Surrogate-model predictions

- m-HfO2, complex of substitutional Ca on the Hf sublattice and Mo in place of one Hf atom: surrogate HSE06 (remark: shallow levels aren't counted) energy of the 0/-1 transition above the valence band top 3.09 eV